Values estimated by a neural network for known or invented materials (not simulated directly).

We ran an ML model of a dielectric-dependent hybrid with spin–orbit coupling on SrSnO3/Sr0.5Pb0.5ZrO3 on LaScO3(001) (remark: this method failed a lab check) and found that its valence band lineup (SrSnO3 measured from Sr0.5Pb0.5ZrO3) is -1.53 eV.
When LaIn0.25Lu0.75O3/KTaO3 on LaScO3(001) is calculated with an ML model of a dielectric-dependent hybrid with spin–orbit coupling (remark: this method failed a lab check), the valence band lineup (LaIn0.25Lu0.75O3 measured from KTaO3) is 0.31 eV.
When the BiAlxLu1−xO3 (x = 0.75)/BaxPb1−xSnO3 (x = 0.5) heterojunction grown on CaHfO3(001) is calculated with an ML model of a dielectric-dependent hybrid with spin–orbit coupling (remark: this method failed a lab check), the valence band lineup (BiAl0.75Lu0.25O3 measured from Ba0.5Pb0.5SnO3) is 0.48 eV.
When the KTaxSb1−xO3 (x = 0.5)/KTaO3 heterojunction grown on SrHf0.5Sn0.5O3(001) is calculated with an ML model of a dielectric-dependent hybrid with spin–orbit coupling (remark: this method failed a lab check), the valence band lineup (KTa0.5Sb0.5O3 measured from KTaO3) is -0.30 eV.
When the LaxY1−xScO3 (x = 0.5)/BaHfxSn1−xO3 (x = 0.75) heterojunction grown on NdScO3(001) is calculated with an ML model of a dielectric-dependent hybrid with spin–orbit coupling (remark: this method failed a lab check), the valence band lineup (La0.5Y0.5ScO3 measured from BaHf0.75Sn0.25O3) is 0.54 eV.
When the β-Al0.5In0.25Ga1.25O3/β-(AlxGa1−x)2O3 (x = 0.375) heterojunction grown on β-Al0.5Ga1.5O3(010) is calculated with an ML model of a dielectric-dependent hybrid with spin–orbit coupling (remark: this method failed a lab check), the valence band lineup (β-Al0.5In0.25Ga1.25O3 measured from β-Al0.75Ga1.25O3) is 0.10 eV.
When the β-Al0.75In0.5Ga0.75O3/β-AlInxGa1−xO3 (x = 0.25) heterojunction grown on β-Al1.5In0.5O3(001) is calculated with an ML model of a dielectric-dependent hybrid with spin–orbit coupling (remark: this method failed a lab check), the valence band lineup (β-Al0.75In0.5Ga0.75O3 measured from β-AlIn0.25Ga0.75O3) is 0.25 eV.
When the PbHfxTi1−xO3 (x = 0.75)/BaTiO3 heterojunction grown on NdScO3(001) is calculated with an ML model of a dielectric-dependent hybrid with spin–orbit coupling (remark: this method failed a lab check), the valence band lineup (PbHf0.75Ti0.25O3 measured from BaTiO3) is 0.64 eV.
When the BiGaO3/LaAlxY1−xO3 (x = 0.5) heterojunction grown on KTaO3(001) is calculated with an ML model of a dielectric-dependent hybrid with spin–orbit coupling (remark: this method failed a lab check), the valence band lineup (BiGaO3 measured from LaAl0.5Y0.5O3) is 0.97 eV.
When the KNbO3/PbGeO3 heterojunction grown on CaTiO3(001) is calculated with an ML model of a dielectric-dependent hybrid with spin–orbit coupling (remark: this method failed a lab check), the valence band lineup (KNbO3 measured from PbGeO3) is -0.94 eV.
When AgTaO3/La0.5Y0.5LuO3 on LaScO3(001) is calculated with an ML model of a dielectric-dependent hybrid with spin–orbit coupling (remark: this method failed a lab check), the valence band lineup (AgTaO3 measured from La0.5Y0.5LuO3) is 0.19 eV.
When the La0.5Y0.5Al0.25Sc0.75O3/PbHfO3 heterojunction grown on PbHfO3(001) is calculated with an ML model of a dielectric-dependent hybrid with spin–orbit coupling (remark: this method failed a lab check), the valence band lineup (La0.5Y0.5Al0.25Sc0.75O3 measured from PbHfO3) is -0.81 eV.